Estimated by a model fitted to DFT

orthorhombic CoGe$_{2}$(110)/cubic perovskite RbGeI$_{3}$(110) junction / surrogate r2SCAN+rVV10 (remark: this method failed a lab check: work of separation) / ideal work of separation: 0.73 J/m^2
P4/mmm MnPt(101) on P4/nmm CaHBr(001) / surrogate r2SCAN+rVV10 (remark: this method failed a lab check: work of separation) / ideal work of separation: 0.31 J/m^2
P63/mmc Re(10-10) on Pm-3m LuMg(111) / surrogate r2SCAN+rVV10 / ideal work of separation: 4.01 J/m^2
orthorhombic Ir$_{3}$Si$_{4}$(100)/CsCl-type HoMg(100) junction / surrogate r2SCAN+rVV10 / ideal work of separation: 3.82 J/m^2
cubic LaSn$_{3}$(110)/cubic BaSe(100) junction / surrogate r2SCAN+rVV10 (remark: this method failed a lab check: work of separation) / ideal work of separation: 0.67 J/m^2
cubic ThN(111)/hexagonal Mg(0001) junction / surrogate r2SCAN+rVV10 / ideal work of separation: 1.72 J/m^2
H-phase Ti$_{2}$AlN(0001)/full-Heusler Co$_{2}$MnGe(111) junction / surrogate r2SCAN+rVV10 / ideal work of separation: 5.25 J/m^2
Fm-3m Cs2SnCl6(111) on P42/nmc ZrO2(101) / surrogate r2SCAN+rVV10 / ideal work of separation: 0.39 J/m^2
orthorhombic NiSi(011)/trigonal MgBr$_{2}$(0001) junction / surrogate r2SCAN+rVV10 (remark: this method failed a lab check: work of separation) / ideal work of separation: 0.25 J/m^2
cubic ScPt$_{3}$(100)/cubic ZrN(100) junction / surrogate r2SCAN+rVV10 / ideal work of separation: 3.21 J/m^2
cubic CaS(100)/tetragonal Cu$_{2}$WS$_{4}$(001) junction / surrogate r2SCAN+rVV10 / ideal work of separation: 0.27 J/m^2
CsCl-type YbPd(110)/tetragonal CuAl$_{2}$(101) junction / surrogate r2SCAN+rVV10 / ideal work of separation: 2.47 J/m^2
cubic RuAl(110)/orthorhombic ScGe$_{2}$(021) junction / surrogate r2SCAN+rVV10 / ideal work of separation: 3.24 J/m^2
Fddd RuGa2(010) on R-3c TeO3(0001) / surrogate r2SCAN+rVV10 / ideal work of separation: 3.31 J/m^2
hexagonal Nb$_{3}$Se$_{4}$(11$\bar{2}$0)/cubic BeS(111)A junction / surrogate r2SCAN+rVV10 (remark: this method failed a lab check: work of separation) / ideal work of separation: 0.54 J/m^2
monoclinic Ni$_{3}$Sn$_{4}$(20$\bar{1}$)/rhombohedral CuInO$_{2}$(01$\bar{1}$2) junction / surrogate r2SCAN+rVV10 (remark: this method failed a lab check: work of separation) / ideal work of separation: 1.08 J/m^2
R3m NiS(10-11) on P63/mmc Zr2InN(0001) / surrogate r2SCAN+rVV10 / ideal work of separation: 3.99 J/m^2
hexagonal TaSi$_{2}$(0001)/wurtzite-derived Mg$_{2}$PN$_{3}$(100) junction / surrogate r2SCAN+rVV10 (remark: this method failed a lab check: work of separation) / ideal work of separation: 1.41 J/m^2
orthorhombic Nb$_{2}$B$_{3}$(010)/cubic Mg$_{2}$Ge(110) junction / surrogate r2SCAN+rVV10 (remark: this method failed a lab check: work of separation) / ideal work of separation: 2.49 J/m^2
Cu3Au-type NbIr$_{3}$(100)/body-centered cubic Nb(100) junction / surrogate r2SCAN+rVV10 / ideal work of separation: 5.58 J/m^2
tetragonal ZnF$_{2}$(100)/tetragonal GeO$_{2}$(100) junction / surrogate r2SCAN+rVV10 / ideal work of separation: 0.28 J/m^2
rhombohedral PdCoO$_{2}$(01$\bar{1}$5)/γ-Ni(111) junction / surrogate r2SCAN+rVV10 / ideal work of separation: 2.43 J/m^2
face-centered cubic Pb(100)/B1 KF(100) junction / surrogate r2SCAN+rVV10 (remark: this method failed a lab check: work of separation) / ideal work of separation: 0.21 J/m^2
hexagonal Tm(10$\bar{1}$1)/hexagonal InN(0001)A junction / surrogate r2SCAN+rVV10 (remark: this method failed a lab check: work of separation) / ideal work of separation: 3.88 J/m^2
P4/nmm TaMoN(001) on Fm-3m BaSe(100) / surrogate r2SCAN+rVV10 (remark: this method failed a lab check: work of separation) / ideal work of separation: 0.75 J/m^2
hexagonal MoP(0001)/hexagonal Ti(0001) junction / surrogate r2SCAN+rVV10 / ideal work of separation: 5.38 J/m^2
Fm-3m Cu(111) on Fm-3m K2SiF6(111) / surrogate r2SCAN+rVV10 (remark: this method failed a lab check: work of separation) / ideal work of separation: 0.24 J/m^2
cubic TiN(100)/D019 Ti$_{3}$Al(0001) junction / surrogate r2SCAN+rVV10 / ideal work of separation: 2.56 J/m^2
R-3c LaCuO3(01-12) on Pnma Na2S5(110) / surrogate r2SCAN+rVV10 (remark: this method failed a lab check: work of separation) / ideal work of separation: 1.44 J/m^2
Ce(111)/B-terminated AlB$_{2}$(0001) stack / surrogate r2SCAN+rVV10 (remark: this method has passed no lab check, and failed one on pairs that react) / ideal work of separation: 3.95 J/m^2
Sc(0001)/V-terminated V$_{3}$Si(111) stack / surrogate r2SCAN+rVV10 (remark: this method has passed no lab check, and failed one on pairs that react) / ideal work of separation: 3.63 J/m^2
I4mm Pb2ZrTiO6(110) [perovskite (100)] on Pm-3m BaSnO3(100) / surrogate r2SCAN+rVV10 / ideal work of separation: 2.72 J/m^2